Surrogate-model predictions

[surrogate r2SCAN+rVV10] Fe(110) on top of GaP(100) (remark: this method failed a lab check: work of separation): interfacial work of separation = 2.9 J m⁻²
[surrogate r2SCAN+rVV10] Na(110) deposited on MgO(001) (remark: this method failed a lab check: a work of adhesion's change between two substrates): interfacial work of separation = 0.21 J m⁻²
[surrogate r2SCAN+rVV10] Bi(0001) deposited on InTaO4(−111) (remark: this method failed a lab check: a work of adhesion's change between two substrates): interfacial work of separation = 0.43 J m⁻²
[surrogate r2SCAN+rVV10] TaRu(101) on top of NiAs(10-10): interfacial work of separation = 3.18 J m⁻²
[surrogate r2SCAN+rVV10] hexagonal BN(0001) on top of BaZrO3(110): interfacial work of separation = 0.46 J m⁻²
[surrogate r2SCAN+rVV10] Ti(0001) deposited on KCl(110) (remark: this method failed a lab check: a work of adhesion's change between two substrates): interfacial work of separation = 0.75 J m⁻²
[surrogate r2SCAN+rVV10] WN(0001) on top of SrCO3(001) (remark: this method failed a lab check: work of separation): interfacial work of separation = 0.8 J m⁻²
[surrogate r2SCAN+rVV10] MgAg(110) on top of Co2MnSn(100): interfacial work of separation = 2.78 J m⁻²
[surrogate r2SCAN+rVV10] TiGe2(010) on top of ZrB2(0001): interfacial work of separation = 3.77 J m⁻²
[surrogate r2SCAN+rVV10] Pd4S(100) on top of YSi(001): interfacial work of separation = 3.83 J m⁻²
[surrogate r2SCAN+rVV10] YB2(10-11) on top of Fe4N(111): interfacial work of separation = 3.96 J m⁻²
[surrogate r2SCAN+rVV10] P63/mmc Hf3Al3C5(0001) on Fm-3m Co(100): interfacial work of separation = 3.52 J m⁻²
[surrogate r2SCAN+rVV10] TiTc(100) on top of bcc W(100): interfacial work of separation = 8.88 J m⁻²
[surrogate r2SCAN+rVV10] CuInSe2(101) on top of BiOBr(001): interfacial work of separation = 0.15 J m⁻²
[surrogate r2SCAN+rVV10] AgMg(110) deposited on Ca-terminated CaSnO3(010) (remark: this method failed a lab check: a work of adhesion's change between two substrates): interfacial work of separation = 1.08 J m⁻²
[surrogate r2SCAN+rVV10] Ta2N(10-10) on top of B6O(01-12) (remark: this method failed a lab check: work of separation): interfacial work of separation = 4.37 J m⁻²